Machine-learning estimates, not calculations

According to ML-r²SCAN+rVV10, tetragonal Nb₅Se₄(110) on top of rhombohedral B(112̄0) (remark: this method failed a lab check: work of separation) has a work of separation of 1.64 J/m².

At the ML-r²SCAN+rVV10 level, cubic HfC(100) on top of α-Ga(001) shows a work of separation of 1.81 J/m².

According to ML-r²SCAN+rVV10, P-421c Pd4S(100) on Pbcn Rh2O3(010) (remark: this method failed a lab check: work of separation) has a work of separation of 2.38 J/m².

According to ML-r²SCAN+rVV10, a Hf(0001)/LiTaO₃(101̄0) (lithium niobate structure) stack (remark: this method failed a lab check: a work of adhesion's change between two substrates) has a work of separation of 2.66 J/m².

According to ML-r²SCAN+rVV10, tetragonal CuGaSe₂(110) on top of orthorhombic Sr₂Ta₂O₇(010) has a work of separation of 0.73 J/m².

At the ML-r²SCAN+rVV10 level, bcc Nb(110) on top of cubic SnTe(100) (remark: this method failed a lab check: work of separation) shows a work of separation of 2.69 J/m².

At the ML-r²SCAN+rVV10 level, tetragonal NiSi₃P₄(100) on top of monoclinic YNbO₄(010) shows a work of separation of 0.43 J/m².

According to ML-r²SCAN+rVV10, cubic Yb(110) on top of loellingite FeAs₂(010) (remark: this method failed a lab check: work of separation) has a work of separation of 2.35 J/m².

At the ML-r²SCAN+rVV10 level, delafossite PtCoO₂(0001) on top of tetragonal CrO₂(100) shows a work of separation of 2.74 J/m².

At the ML-r²SCAN+rVV10 level, P42/mnm MgSb2O6(100) on F-43m CdTe(100) shows a work of separation of 0.54 J/m².

At the ML-r²SCAN+rVV10 level, orthorhombic ScGe(001) on top of fcc Ag(111) shows a work of separation of 1.76 J/m².

At the ML-r²SCAN+rVV10 level, hexagonal Ta₃AlC₂(0001) on top of hexagonal HfB₂(101̄1) shows a work of separation of 4.69 J/m².

At the ML-r²SCAN+rVV10 level, tetragonal PaAs₂(001) on top of trigonal HfTe₂(0001) shows a work of separation of 0.41 J/m².

At the ML-r²SCAN+rVV10 level, fcc Pt(100) on top of orthorhombic BaGeO₃(001) (remark: this method failed a lab check: work of separation) shows a work of separation of 1.04 J/m².

According to ML-r²SCAN+rVV10, P6/mmm NbAu2(11-20) on P63/mmc Hf2S(10-12) has a work of separation of 3.71 J/m².

According to ML-r²SCAN+rVV10, tetragonal TaMoN(001) on top of tetragonal TeO₂(101) (remark: this method failed a lab check: work of separation) has a work of separation of 1.5 J/m².

At the ML-r²SCAN+rVV10 level, γ′-Cu₃Al(021) on top of cubic CoGa(111) shows a work of separation of 3.53 J/m².

At the ML-r²SCAN+rVV10 level, hcp Lu(101̄0) on top of 1T-PdTe₂(0001) shows a work of separation of 2.73 J/m².

At the ML-r²SCAN+rVV10 level, Fm-3m KBr(100) on P42/mnm MnF2(100) shows a work of separation of 0.29 J/m².

At the ML-r²SCAN+rVV10 level, bcc V(100) on top of hexagonal SrIn₂P₂(0001) (remark: this method failed a lab check: work of separation) shows a work of separation of 2.24 J/m².

At the ML-r²SCAN+rVV10 level, cubic MgAg(100) on top of cubic Fe(110) shows a work of separation of 2.8 J/m².

At the ML-r²SCAN+rVV10 level, orthorhombic YGe(001) on top of tetragonal MoSi₂(101) shows a work of separation of 2.23 J/m².

According to ML-r²SCAN+rVV10, rhombohedral Bi(011̄2) on top of orthorhombic BaH₂(100) (remark: this method failed a lab check: work of separation) has a work of separation of 0.61 J/m².

According to ML-r²SCAN+rVV10, scheelite-type SrZnF₄(001) on top of rhombohedral NaTmS₂(101̄4) has a work of separation of 1.05 J/m².